Estimated by a model fitted to DFT

| formula | theory | remark | work of separation [J/m²] |
|---|---|---|---|
| Pm-3m ScRh3(111) on Im-3m Ta(110) | surrogate r²SCAN+rVV10 | - | 5.1 |
| bismuth(0001)/lithium niobate (11−20) interface | surrogate r²SCAN+rVV10 | this method failed a lab check: a work of adhesion's change between two substrates | 0.3 |
| Imm2 Cu2GeTe3(010) on I4/m Nb5Te4(100) | surrogate r²SCAN+rVV10 | - | 0.4 |
| Pd7Se4(100)/iron monostannide (20-21) | surrogate r²SCAN+rVV10 | - | 2.5 |
| lutetium orthovanadate (100)/yttrium pyrogermanate (100) | surrogate r²SCAN+rVV10 | - | 1.2 |
| calcium(111)/Ga-terminated Ti2GaC(0001) interface | surrogate r²SCAN+rVV10 | this method has passed no lab check, and failed one on pairs that react | 2 |
| NdHg(110)/tantalum diboride (10-12) | surrogate r²SCAN+rVV10 | - | 3.1 |
| titanium diboride (0001)/strontium nitride iodide (0001) | surrogate r²SCAN+rVV10 | this method failed a lab check: work of separation | 0.9 |
| scandium(III) telluride (001)/lanthanum copper oxysulfide (102) | surrogate r²SCAN+rVV10 | - | 0.9 |
| nickel(001)/C54-type titanium disilicide (111) interface | surrogate r²SCAN+rVV10 | this method has passed no lab check, and failed one on pairs that react | 4.7 |
| niobium monoxide (100)/terbium monotelluride (100) | surrogate r²SCAN+rVV10 | - | 2.3 |
| chromium(110)/platinum silicide (210) interface | surrogate r²SCAN+rVV10 | this method has passed no lab check, and failed one on pairs that react | 3.3 |
| Im-3m Na(110) on Fm-3m Co(111) | surrogate r²SCAN+rVV10 | - | 1.5 |
| iron monostannide (20-21)/SrSn(010) | surrogate r²SCAN+rVV10 | - | 1.1 |
| copper dialuminide (211)/scandium fluoride (110) | surrogate r²SCAN+rVV10 | this method failed a lab check: work of separation | 0.5 |
| niobium phosphide (001)/Ca4Bi2O(001) | surrogate r²SCAN+rVV10 | this method failed a lab check: work of separation | 1.8 |
| PtCoO2(0001)/lithium(100) | surrogate r²SCAN+rVV10 | - | 5.2 |
| tungsten mononitride (10-12)/monoclinic molybdenum dioxide (100) | surrogate r²SCAN+rVV10 | - | 2.5 |
| scandium trialuminide (110)/ScPt3(110) | surrogate r²SCAN+rVV10 | - | 5.7 |
| silver metagermanate (001)/trigonal silica(10-11) | surrogate r²SCAN+rVV10 | - | 2.7 |
| ruthenium dioxide (100)/tantalum diboride (10-11) | surrogate r²SCAN+rVV10 | - | 2.9 |
| tungsten monoboride (001)/YPd3(110) | surrogate r²SCAN+rVV10 | - | 3.4 |
| platinum diselenide (0001)/thulium oxyiodide (001) | surrogate r²SCAN+rVV10 | this method failed a lab check: work of separation | 0.2 |
| Ti4O5(101)/zirconium(0001) | surrogate r²SCAN+rVV10 | - | 3.3 |